the (010) CoHPO3·H2O surface (Pca21, orthorhombic) (from the bulk band edges) was studied in ML-r²SCAN+rVV10, where its ionization energy equals 5.89 eV. Within ML-r2SCAN, the (010) Rb3HfF7 surface (Cm, monoclinic) (from the bulk band edges) is found to have an ionization energy of 6.91 eV. Within ML-HSE06, the (001) Ca3Sc4V6O24 surface (P-1, triclinic) (from the bulk band edges) is found to have an ionization energy of 8.26 eV. the (02-21) Ba2CaMgTe2Se2 surface (P3, trigonal) (from the bulk band edges) was studied in ML-r²SCAN+rVV10, where its ionization energy equals 4.62 eV. Within ML-r²SCAN+rVV10, the (001) surface of BeCr2O4 (Pnma) (from the bulk band edges) is found to have an ionization energy of 6.17 eV. Within ML-HSE06, the (20-1) surface of Y4N2Po2S (C2/m) (from the bulk band edges) is found to have an ionization energy of 4.47 eV. Within ML-r2SCAN, the (-113) Na13Nb4O17 surface (P-1, triclinic) (from the bulk band edges) is found to have an ionization energy of 4.65 eV. the (001) Be2GeSiAs4 surface (P21, monoclinic) (from the bulk band edges) was studied in ML-HSE06, where its ionization energy equals 5.30 eV. The (11-21) surface of Gd6Al2GeS14 (P3) (from the bulk band edges) was studied in ML-HSE06, where its ionization energy equals 6.48 eV. the (110) SrGeOS surface (Pbcm, orthorhombic) (from the bulk band edges) was studied in ML-HSE06, where its ionization energy equals 5.04 eV. the (100) orthorhombic Ca2Ge surface (from the bulk band edges) was studied in ML-r2SCAN, where its ionization energy equals 2.37 eV. the (0001) Gd2Zn2O5 surface (R-3m, rhombohedral) (from the bulk band edges) was studied in ML-HSE06, where its ionization energy equals 6.51 eV. The (10-1) surface of Na2SnGeP2 (Pm) (from the bulk band edges) was studied in ML-r²SCAN+rVV10, where its ionization energy equals 3.83 eV. Within ML-r2SCAN, the (010) Ba4LaSbO8 surface (Cmmm, orthorhombic) (from the bulk band edges) is found to have an ionization energy of 3.73 eV. Within ML-r²SCAN+rVV10, the (0001) surface of LiYMg2Cd4Te8 (P-3m1) (from the bulk band edges) is found to have an ionization energy of 4.74 eV. Within ML-r²SCAN+rVV10, the (001) SrTe3 surface (P-421m, tetragonal) (from the bulk band edges) is found to have an ionization energy of 5.85 eV. the (103) Ra2SrIn2Te6 surface (I4/mmm, tetragonal) (from the bulk band edges) was studied in ML-HSE06, where its ionization energy equals 4.82 eV. the (100) BiCrSnO6 surface (P42nm, tetragonal) (from the bulk band edges) was studied in ML-r²SCAN+U, where its ionization energy equals 7.45 eV. the (31-1) Ba2LaAg5S6 surface (C2/m, monoclinic) (from the bulk band edges) was studied in ML-HSE06, where its ionization energy equals 5.16 eV. the (011) GaF3 surface (Pnma, orthorhombic) (from the bulk band edges) was studied in ML-r2SCAN, where its ionization energy equals 11.68 eV. the (001) InCoW3O12 surface (C2/c, monoclinic) (from the bulk band edges) was studied in ML-r2SCAN, where its ionization energy equals 8.27 eV. Within ML-r2SCAN, the (100) surface of RuSeS (P213) (from the bulk band edges) is found to have an ionization energy of 5.38 eV. Within ML-HSE06, the (100) SiHgTe3 surface (Pa-3, cubic) (from the bulk band edges) is found to have an ionization energy of 5.31 eV. the (20-1) BaSr2Mg7Zn14O24 surface (C2/c, monoclinic) (from the bulk band edges) was studied in ML-HSE06, where its ionization energy equals 5.94 eV.